Estimated by a model fitted to DFT

According to ML-HSE06, the complex formed by Ga on the Si site and Mn on the C site in 4H-silicon carbide has an Eb for Ga_Si⁻ + Mn_C²⁺ → (Ga_Si–Mn_C)⁺ (isolated defects minus complex) of 1.68 eV.